Estimates for ideal, clean interfaces

Task: estimate the surrogate r2SCAN+rVV10 result for a titanium trialuminide (101)/sodium(110) junction.
Answer: work of separation 1.27 J/m²

Task: estimate the surrogate r2SCAN+rVV10 result for a barium fluoride (110)/CuNbO₃(110) junction.
Answer: work of separation 0.96 J/m²

Q: What does surrogate r2SCAN+rVV10 give for a cobalt distannide (100)/LaRh₂(111) junction?
A: The work of separation is 2.45 J/m².

Task: estimate the surrogate r2SCAN+rVV10 result for a dinickel boride (101)/orthorhombic barium titanate (100) junction (remark: this method failed a lab check: work of separation).
Answer: work of separation 1.96 J/m²

Task: estimate the surrogate r2SCAN+rVV10 result for a trititanium aluminide (0001)/dititanium oxide (0001) junction.
Answer: work of separation 4.62 J/m²

Task: estimate the surrogate r2SCAN+rVV10 result for a tungsten diphosphide (111)/silver gallium telluride (101) junction (remark: this method failed a lab check: work of separation).
Answer: work of separation 1.18 J/m²

Task: estimate the surrogate r2SCAN+rVV10 result for an YMg(110)/Ga₂AsP(112) [zincblende (110)] junction (remark: this method failed a lab check: work of separation).
Answer: work of separation 2.36 J/m²

Q: What does surrogate r2SCAN+rVV10 give for a TiW(100) [bcc (100)]/trititanium aluminide (101̄0) junction?
A: The work of separation is 3.98 J/m².

Task: estimate the surrogate r2SCAN+rVV10 result for a MnPd(110)/zirconium diboride (112̄0) junction.
Answer: work of separation 3.51 J/m²

Q: What does surrogate r2SCAN+rVV10 give for a tantalum diantimonide (201̄)/trinickel phosphide (110) junction?
A: The work of separation is 1.83 J/m².

Task: estimate the surrogate r2SCAN+rVV10 result for a Ni₃Ge(110)/hafnium tritelluride (001) junction.
Answer: work of separation 2.01 J/m²

Q: What does surrogate r2SCAN+rVV10 give for Pnma PdGe(011) on Pm-3n Nb3Au(100)?
A: The work of separation is 3.18 J/m².

Q: What does surrogate r2SCAN+rVV10 give for a chromium monoboride (021)/niobium diarsenide (001) junction?
A: The work of separation is 4.33 J/m².

Q: What does surrogate r2SCAN+rVV10 give for a LaRu₂(111)/Nb₅N₆(0001) junction?
A: The work of separation is 4.09 J/m².

Task: estimate the surrogate r2SCAN+rVV10 result for a HfIr₃(110)/cadmium(101̄1) junction.
Answer: work of separation 3.51 J/m²

Task: estimate the surrogate r2SCAN+rVV10 result for Imma BaAg2(011) on P-6m2 LiPd(0001).
Answer: work of separation 1.97 J/m²

Task: estimate the surrogate r2SCAN+rVV10 result for Pnma ZrGe(110) on P63/mcm Zr5Ge3(10-10).
Answer: work of separation 3.77 J/m²

Task: estimate the surrogate r2SCAN+rVV10 result for a magnesium diboride (101̄1)/monoclinic gallium oxide (100) junction (remark: this method failed a lab check: work of separation).
Answer: work of separation 1.1 J/m²

Task: estimate the surrogate r2SCAN+rVV10 result for a niobium-tin(110)/indium sulfide (001) junction (remark: this method failed a lab check: work of separation).
Answer: work of separation 3.06 J/m²

Task: estimate the surrogate r2SCAN+rVV10 result for a Hf₅Al₃N(101̄0)/cadmium telluride (110) junction (remark: this method failed a lab check: work of separation).
Answer: work of separation 1.46 J/m²

Q: What does surrogate r2SCAN+rVV10 give for AgMg(110) on niobium nitride (110) (remark: this method has passed no lab check, and failed one on pairs that react)?
A: The work of separation is 2.51 J/m².

Q: What does surrogate r2SCAN+rVV10 give for an AlTi₄N₃(0001)/rubidium telluride (111) junction (remark: this method failed a lab check: work of separation)?
A: The work of separation is 0.94 J/m².

Task: estimate the surrogate r2SCAN+rVV10 result for calcium(111) on lanthanum aluminate (101̄0) (remark: this method failed a lab check: a work of adhesion's change between two substrates).
Answer: work of separation 1.11 J/m²

Task: estimate the surrogate r2SCAN+rVV10 result for a NbAu₂(101̄1)/strontium fluoride (111) junction (remark: this method failed a lab check: work of separation).
Answer: work of separation 0.74 J/m²